Surrogate-model predictions

Mg on Zn's site next to W on Zn's site in InGaZnO4 (space group P2/m) (an ordered alloy) was studied in ML-predicted HSE06, where its binding energy of the complex for Fermi energy at mid-gap (energy cost of separating the pair) equals -0.05 eV.

Within surrogate HSE06, a pair made of Bi on a lattice site and Zn on a lattice site in Ge is found to have a binding energy of the complex for Bi_Ge[+] + Zn_Ge[2-] -> (Bi_Ge-Zn_Ge)[-] (energy cost of separating the pair) of 0.8 eV.